In contrast, CrCo2SbO6 has an ML-estimated elastic constant C12 of 150 GPa.